At the ML-r²SCAN+rVV10 level, a Mg3SeTe2(111) slab [Cc] shows an ionisation energy of 5.98 eV.
According to ML-r²SCAN, the (100) surface of BeGa2GeAs4 [I-4] has an ionisation energy of 5.07 eV.